Values estimated by a neural network for known or invented materials (not first-principles results).

With ML-HSE06 + spin-orbit coupling, we obtain for the Al₀.₀₆₂₅Ga₀.₉₃₇₅As₀.₄₃₇₅P₀.₅₆₂₅/In₀.₃₁₂₅Ga₀.₆₈₇₅As₀.₈₁₂₅P₀.₁₈₇₅ heterojunction on a (001) In₀.₃₁₂₅Ga₀.₆₈₇₅P substrate (remark: this method failed a lab check) a valence band step from the second layer to the first layer of -0.37 eV.

With ML-r2SCAN meta-GGA, we obtain for MgAcF₅ (C2/c) (remark: without LO-TO splitting) a maximum zone-center phonon frequency (no LO-TO splitting) of 538 cm-1.

With an ML model of a learned potential, we obtain for non-crystalline S₆₆Ge₃₄ a mass density (ρ) of 2.51 g cm⁻³.

With an ML model of a dielectric-dependent hybrid + spin-orbit coupling, we obtain for the β-(In₀.₂₅Ga₀.₇₅)₂O₃/β-Al₀.₇₅In₀.₅Ga₀.₇₅O₃ heterojunction on a (001) β-Al₁.₂₅In₀.₂₅Ga₀.₅O₃ substrate (remark: this method failed a lab check) a valence band step from the second layer to the first layer of 0.03 eV.